Estimated by a model fitted to DFT

Crystal & Symmetry & Case & Functional & Remark & Result \\
\hline
4H-silicon carbide & - & (In_C + S_C) complex & ML-HSE06 & - & binding energy of the complex for neutral defects (energy released on pairing) 1.8 eV \\
tungstenite (tungsten disulphide) & P63/mmc, #194 & (Nb_W + O_i) complex & estimated HSE06 & - & binding energy of the complex for EF at the VBM (energy released on pairing) 0.21 eV \\
β-gallium(III) oxide & C2/m, #12 & (Mn_Ga + Ta_Ga) complex & ML-estimated HSE06 & shallow levels aren't counted & trap level Et − Ev (3+/2+) 0.93 eV \\
m-hafnia & - & (N_O + Fe_i) complex & ML-predicted HSE06 & - & binding energy of the complex for EF at midgap (energy released on pairing) 0.87 eV \\
α-aluminum oxide & R-3c, #167 & (Ca_Al + Ga_O) complex & ML-predicted HSE06 & - & binding energy of the complex for Ca_Al⁰ + Ga_O⁵⁺ → (Ca_Al-Ga_O)⁵⁺ (energy released on pairing) 2.86 eV \\
diamond cubic silicon & Fd-3m, #227 & (Pd_Si + O_i) complex & estimated HSE06 & shallow levels aren't counted & trap level Et − Ev (0/-) 0.94 eV \\
zinc-blende gallium(III) arsenide & - & (Mo_Ga + Li_i) complex & estimated HSE06 & - & binding energy of the complex for Mo_Ga⁺ + Li_i⁺ → (Mo_Ga-Li_i)²⁺ (energy released on pairing) -0.16 eV \\
bixbyite scandia & - & (Mg_Sc + S_O) complex & ML-estimated HSE06 & shallow levels aren't counted & trap level Et − Ev (3+/+) 1.78 eV \\
rutile titania & P42/mnm, #136 & (Br_O + Cu_i) complex & ML-predicted HSE06 & - & binding energy of the complex for Br_O⁺ + Cu_i²⁺ → (Br_O-Cu_i)³⁺ (energy released on pairing) -0.01 eV \\
wurtzite gallium(III) nitride & - & (Y_Ga + Fe_i) complex & ML-predicted HSE06 & shallow levels aren't counted & trap depth Ec − Et (2+/+) 2.27 eV \\
cubic zinc(II) selenide (ZnSe) & F-43m, #216 & migration of the manganese interstitial, zinc-blende, doubly positive & ML-predicted r²SCAN & - & migration barrier 0.54 eV \\
quartz (silicon dioxide) & P3221, #154 & (Al_Si + Fe_i) complex & ML-predicted HSE06 & - & binding energy of the complex for neutral defects (energy released on pairing) 4.44 eV \\
tetragonal zirconium dioxide (ZrO2) & P42/nmc, #137 & migration of the hafnium interstitial, tetragonal, net charge +4 & estimated HSE06 & - & migration barrier 2.69 eV \\
orthorhombic disilicon dinitride oxide (Si2N2O) & Cmc21, #36 & migration of the Te_N–Vac_N pair, orthorhombic, doubly positive & estimated r²SCAN & - & migration barrier 4.48 eV \\
cubic boron arsenide (BAs) & F-43m, #216 & migration of the Be_B–Vac_B pair, zinc-blende, net charge 0 & ML-r²SCAN & - & migration barrier 3.37 eV \\
alpha-quartz germania & - & (Se_O + Y_Ge) complex & ML-predicted HSE06 & - & binding energy of the complex for Se_O⁰ + Y_Ge⁰ → (Se_O-Y_Ge)⁰ (energy released on pairing) 1.48 eV \\